Values estimated by a neural network for materials that may not exist:

ML-r2SCAN with hybrid band edges run on a-InPrO3 gate dielectric on GaN (remark: a learned potential made the glass; this method failed a lab check; 4f levels left out) finished: conduction band discontinuity (InPrO3 relative to GaN) = -0.33 eV
ML-r2SCAN with hybrid band edges run on a-Si0.7Zr0.3O2 gate dielectric on GaN (remark: a learned potential made the glass; this method failed a lab check) finished: conduction band discontinuity (Si0.7Zr0.3O2 relative to GaN) = 3.18 eV
ML-r2SCAN with hybrid band edges run on a-Hf0.7B0.3O1.59N0.18 gate dielectric on 4H-SiC (remark: a learned potential made the glass; this method failed a lab check) finished: conduction band discontinuity (Hf0.7B0.3O1.59N0.18 relative to 4H-SiC) = 1.00 eV
ML-r2SCAN with hybrid band edges run on a-Si0.7Ga0.3O1.85 gate dielectric on single-layer WS2 (remark: a learned potential made the glass; this method failed a lab check) finished: conduction band discontinuity (Si0.7Ga0.3O1.85 relative to WS2) = 1.44 eV
ML-r2SCAN with hybrid band edges run on a-Zn0.9Si0.1O1.1 gate dielectric on GaN (remark: a learned potential made the glass; this method failed a lab check) finished: conduction band discontinuity (Zn0.9Si0.1O1.1 relative to GaN) = -0.13 eV
ML-r2SCAN with hybrid band edges run on a-Zr0.8Ho0.2O1.9 gate dielectric on single-layer WS2 (remark: a learned potential made the glass; this method failed a lab check; 4f levels left out) finished: conduction band discontinuity (Zr0.8Ho0.2O1.9 relative to WS2) = 1.82 eV
ML-r2SCAN with hybrid band edges run on a-Si0.8Tl0.2O1.38N0.35 gate dielectric on single-layer MoS2 (remark: a learned potential made the glass; this method failed a lab check) finished: conduction band discontinuity (Si0.8Tl0.2O1.38N0.35 relative to MoS2) = 2.21 eV
ML-r2SCAN with hybrid band edges run on amorphous Sr0.8Zr0.2O1.2 on GaN (remark: a learned potential made the glass; this method failed a lab check) finished: conduction band discontinuity (Sr0.8Zr0.2O1.2 relative to GaN) = 1.39 eV
ML-r2SCAN with hybrid band edges run on a-Er2Zr2O7 gate dielectric on single-layer MoS2 (remark: a learned potential made the glass; this method failed a lab check; 4f levels left out) finished: conduction band discontinuity (Er2Zr2O7 relative to MoS2) = 2.87 eV
ML-r2SCAN with hybrid band edges run on a-Al0.5Ta0.5O1.22N0.52 gate dielectric on GaN (remark: a learned potential made the glass; this method failed a lab check) finished: conduction band discontinuity (Al0.5Ta0.5O1.22N0.52 relative to GaN) = 1.10 eV
ML-r2SCAN with hybrid band edges run on a-B0.8Ta0.2O1.5 gate dielectric on GaN (remark: a learned potential made the glass; this method failed a lab check) finished: conduction band discontinuity (B0.8Ta0.2O1.5 relative to GaN) = 2.66 eV
ML-r2SCAN with hybrid band edges run on amorphous Ti0.9Zr0.1O2 on monolayer WS2 (remark: a learned potential made the glass; this method failed a lab check) finished: conduction band discontinuity (Ti0.9Zr0.1O2 relative to WS2) = 0.06 eV
ML-r2SCAN with hybrid band edges run on a-Ti0.6P0.4O2.2 gate dielectric on single-layer WSe2 (remark: a learned potential made the glass; this method failed a lab check) finished: conduction band discontinuity (Ti0.6P0.4O2.2 relative to WSe2) = -0.17 eV
ML-r2SCAN with hybrid band edges run on amorphous Zr0.8Er0.2O1.9 on monolayer WS2 (remark: a learned potential made the glass; this method failed a lab check; 4f levels left out) finished: conduction band discontinuity (Zr0.8Er0.2O1.9 relative to WS2) = 1.80 eV
ML-r2SCAN with hybrid band edges run on a-Y0.9Ti0.1O1.13N0.28 gate dielectric on GaAs (remark: a learned potential made the glass; this method failed a lab check) finished: conduction band discontinuity (Y0.9Ti0.1O1.13N0.28 relative to GaAs) = 1.50 eV
ML-r2SCAN with hybrid band edges run on a-Er0.6Si0.4O1.7 gate dielectric on 4H-SiC (remark: a learned potential made the glass; this method failed a lab check; 4f levels left out) finished: conduction band discontinuity (Er0.6Si0.4O1.7 relative to 4H-SiC) = 1.33 eV
ML-r2SCAN with hybrid band edges run on a-Mg2Dy2O5 gate dielectric on Ge (remark: a learned potential made the glass; this method failed a lab check; 4f levels left out) finished: conduction band discontinuity (Mg2Dy2O5 relative to Ge) = 2.50 eV
ML-r2SCAN with hybrid band edges run on a-Zr0.6Si0.4O2 gate dielectric on 4H-SiC (remark: a learned potential made the glass; this method failed a lab check) finished: conduction band discontinuity (Zr0.6Si0.4O2 relative to 4H-SiC) = 1.13 eV
ML-r2SCAN with hybrid band edges run on a-Ti0.6Si0.4Hf1.13 gate dielectric on InAlAs2 (remark: a learned potential made the glass; this method failed a lab check) finished: conduction band discontinuity (Ti0.6Si0.4Hf1.13 relative to InAlAs2) = 1.17 eV
ML-r2SCAN with hybrid band edges run on a-NbO1.52N0.65 gate dielectric on single-layer MoSe2 (remark: a learned potential made the glass; this method failed a lab check) finished: conduction band discontinuity (Nb1O1.52N0.65 relative to MoSe2) = -0.32 eV
ML-r2SCAN with hybrid band edges run on a-Ta0.6La0.4O2.1 gate dielectric on single-layer MoS2 (remark: a learned potential made the glass; this method failed a lab check) finished: conduction band discontinuity (Ta0.6La0.4O2.1 relative to MoS2) = 2.36 eV
ML-r2SCAN with hybrid band edges run on a-Al2Mg2O5 gate dielectric on GaN (remark: a learned potential made the glass; this method failed a lab check) finished: conduction band discontinuity (Al2Mg2O5 relative to GaN) = 1.80 eV
ML-r2SCAN with hybrid band edges run on a-Al0.6Zr0.4O1.7 gate dielectric on InGaP2 (remark: a learned potential made the glass; this method failed a lab check) finished: conduction band discontinuity (Al0.6Zr0.4O1.7 relative to InGaP2) = 2.03 eV
ML-r2SCAN with hybrid band edges run on a-Al0.5P0.5O1.45N0.36 gate dielectric on GaN (remark: a learned potential made the glass; this method failed a lab check) finished: conduction band discontinuity (Al0.5P0.5O1.45N0.36 relative to GaN) = 3.69 eV